compound	symmetry	theory	effective mass of electrons [m_e]
monoclinic cesium cadmium fluoride (CsCdF₄)	#15	ML-r2SCAN	7
triclinic C₁₀H₁₄B₂Cl₄P₂O₄Pt	#2	ML-r2SCAN+rVV10	5
Cs2TlH6I6Br3	P4	ML-r2SCAN+rVV10	0.5
orthorhombic GeLi₄O₁₀Sr₇	#38	ML-r2SCAN	1.1
monoclinic Cd₂I₂O	#12	ML-r2SCAN+rVV10	0.26
rhombohedral CaK₂O₆Te₂	#166	ML-r2SCAN	1.9
monoclinic strontium magnesium bismuth oxide (Sr₂Mg₂Bi₂O)	#14	ML-r2SCAN+rVV10	0.24
Ba2PuTiO6	Fm-3m	ML-r2SCAN	7